Estimates from a network trained on simulations for real and hypothetical materials (not simulated directly)

compound & symmetry & functional & result \\
\hline
tetragonal Cu1 Ga1 Sc3 & P4/mbm & ML-r2SCAN meta-GGA & elastic modulus c11 124 GPa \\
Ca2CoTaO6 & P21/m & ML-r²SCAN+U and HSE06 & highest infrared intensity among the vibrational modes 1845 km/mol \\